Estimated by a model fitted to DFT

With ML-estimated r²SCAN+rVV10, we obtain for trigonal IrGe4(10-10) on orthorhombic Y3TaO7(110) (remark: this method failed a lab check: work of separation) an interfacial work of separation of 1.6 J m-2.